Predictions of a model fitted to DFT for real and hypothetical materials (not first-principles results)

Crystal	Space group	System	Theory	Remark	Result
HfPt$_3$/Ga$_2$AsP(001) Schottky junction	-	-	ML-r²SCAN	-	interface energy 1.10 J/m²
YPt$_2$Si	Cmcm, no. 63	(100) slab	ML-r²SCAN	-	surface energy 1.78 J/m²
ScNi2Ga on diamond(001)	-	-	ML-r²SCAN with HSE06 band edges	this method failed a lab check	electron barrier 4.07 eV
NaTaF$_6$	R$\bar{3}$, no. 148	(01$\bar{1}$2) slab	ML-r²SCAN	-	surface energy 0.18 J/m²
monoclinic TaSe$_3$(001) contact to zircon-type NbBO$_4$(110)	-	-	ML-r²SCAN+rVV10 with HSE06 band edges	this method failed a lab check	electron barrier 0.71 eV
3C-Ag	-	Ti at infinite dilution	ML-r²SCAN	-	heat of solution from its element 0.60 eV
HgCa3Te4	P-43m	Te on Ca's site	ML-r²SCAN+rVV10 with HSE06 band edges	further charges may be stable	transition level above valence band (+1/0) 0.73 eV
Sr$_8$GaNiAu$_2$	R3m, no. 160	-	ML-r²SCAN	-	plasma frequency 1.83 eV
Be2CdS3	Cmc21	-	ML-r²SCAN	-	electronic permittivity 5.20
BiRe3O12	R3	-	ML-r²SCANh	-	static dielectric constant 8.4
bcc Cr(100)/cubic BaF$_2$(111)	-	-	ML-r²SCAN+rVV10	this method failed a lab check	work of separation 0.63 J/m²
BZr$_2$Se$_4$	Fd$\bar{3}$m, no. 227	-	ML-HSE06	-	predicted band gap 0.00 eV
Li$_2$Ni$_4$O$_5$	P$\bar{3}$m1, no. 164	-	ML-r²SCAN+U	-	predicted band gap 3.60 eV
C7H9NO2S	P1	-	ML-r²SCAN+rVV10	without LO-TO splitting	highest zone-center phonon 3186 cm⁻¹
AgHf$_3$N$_4$	Pm$\bar{3}$m, no. 221	-	ML-r²SCAN	-	phonon-limited resistivity at 300 K 30.7 μΩ cm
Nb$_3$V$_3$B$_4$	Amm2, no. 38	-	ML-r²SCAN	-	shear modulus 195 GPa